Surrogate-model predictions

crystal; case; theory; activation energy for migration [eV]
HfO2; N on interstitial sites in the +3 charge state, polar orthorhombic; surrogate HSE06; 0.99